ML-HSE06 + SOC predicts that Si₁₋ₓGeₓ (x = 0.9375)/silicon, pseudomorphic on Ge(001) (remark: this method failed a lab check) has a valence band offset (Si₀.₀₆₂₅Ge₀.₉₃₇₅ relative to Si) of 0.48 eV.

ML-HSE06 + SOC gives AlAs₁₋ₓSbₓ (x = 0.75)/InₓGa₁₋ₓP (x = 0.875), pseudomorphic on GaAs(001) (remark: this method failed a lab check) a valence band offset (AlAs₀.₂₅Sb₀.₇₅ relative to In₀.₈₇₅Ga₀.₁₂₅P) of 0.86 eV.

ML-HSE06 + SOC gives InₓGa₁₋ₓAs (x = 0.4375)/InₓAl₁₋ₓP (x = 0.75), pseudomorphic on In₀.₃₇₅Al₀.₆₂₅As(001) (remark: this method failed a lab check) a valence band offset (In₀.₄₃₇₅Ga₀.₅₆₂₅As relative to In₀.₇₅Al₀.₂₅P) of 0.57 eV.

ML-HSE06 + SOC gives indium phosphide/AlₓGa₁₋ₓSb (x = 0.5625), pseudomorphic on InAs(110) (remark: this method failed a lab check) a valence band offset (InP relative to Al₀.₅₆₂₅Ga₀.₄₃₇₅Sb) of -0.73 eV.